Approximate values: calculated results with some random noise added.

Note on monolayer HfSe₃ stacked on monolayer HfSe₂ (remark: this method failed a lab check: barrier for holes): hole barrier from the lower sheet into the upper with approximate r²SCAN+rVV10 with HSE06 band edges is about -0.12 eV.
Approximate r²SCAN+rVV10 with HSE06 band edges | PtTeS on CdPSe3 (remark: this method failed a lab check: barrier for holes) | hole barrier from the lower sheet into the upper | -0.20 eV
The approximate r²SCAN+rVV10 with HSE06 band edges value of the hole barrier from the lower sheet into the upper for monolayer GeH stacked on monolayer BiTeBr (remark: unreliable, as it has next to no gap; this method failed a lab check: barrier for holes) is -2.1 eV.
Property: hole barrier from the lower sheet into the upper; system: MoSSe on HfSe2 (remark: this method failed a lab check: barrier for holes); approximate r²SCAN+rVV10 with HSE06 band edges value: 0.08 eV.
System: ZrS3 on ZrNCl (remark: this method failed a lab check: barrier for holes); functional: approximate r²SCAN+rVV10 with HSE06 band edges; hole barrier from the lower sheet into the upper: -0.9 eV.
If approximate r²SCAN+rVV10 with HSE06 band edges is used for monolayer GeSe stacked on monolayer GeH (remark: this method failed a lab check: barrier for holes), the resulting hole barrier from the lower sheet into the upper is -0.05 eV.
Density functional theory with approximate r²SCAN+rVV10 with HSE06 band edges puts the hole barrier from the lower sheet into the upper for BiOCl on PdS2 (remark: this method failed a lab check: barrier for holes) at about 2.12 eV.
For monolayer SnSe stacked on monolayer In2Se3-oct (remark: unreliable, as it has next to no gap; this method failed a lab check: barrier for holes), the approximate r²SCAN+rVV10 with HSE06 band edges hole barrier from the lower sheet into the upper is about -1.6 eV.
Applied to monolayer ZrS₃ stacked on monolayer In2Se3-oct (remark: this method failed a lab check: barrier for holes), approximate r²SCAN+rVV10 with HSE06 band edges gives the hole barrier from the lower sheet into the upper as -0.31 eV.
For monolayer PbI₂ stacked on monolayer MoTe₂ (remark: this method failed a lab check: barrier for holes), the approximate r²SCAN+rVV10 with HSE06 band edges hole barrier from the lower sheet into the upper is about 2.15 eV.
If you need the hole barrier from the lower sheet into the upper for monolayer PtTeSe stacked on monolayer MoSTe (remark: unreliable, as it has next to no gap; this method failed a lab check: barrier for holes), approximate r²SCAN+rVV10 with HSE06 band edges gives about 1.0 eV.
As for SbI3 on SnS (remark: this method failed a lab check: barrier for holes), the hole barrier from the lower sheet into the upper with approximate r²SCAN+rVV10 with HSE06 band edges comes out at about 1.39 eV.
Based on approximate r²SCAN+rVV10 with HSE06 band edges, the hole barrier from the lower sheet into the upper for monolayer WSTe stacked on monolayer PbI₂ (remark: this method failed a lab check: barrier for holes) is estimated at -1.97 eV.
The approximate r²SCAN+rVV10 with HSE06 band edges prediction for the hole barrier from the lower sheet into the upper of monolayer BiI₃ stacked on monolayer GeSe (remark: this method failed a lab check: barrier for holes) is about 1.9 eV.
Checked the approximate r²SCAN+rVV10 with HSE06 band edges hole barrier from the lower sheet into the upper for monolayer MgAl₂Se₄ stacked on monolayer MoTe₂ (remark: this method failed a lab check: barrier for holes) and got about 0.0 eV.
Approximate r²SCAN+rVV10 with HSE06 band edges puts the hole barrier from the lower sheet into the upper for monolayer PbI₂ stacked on monolayer HfS₂ (remark: this method failed a lab check: barrier for holes) at about -0.06 eV.
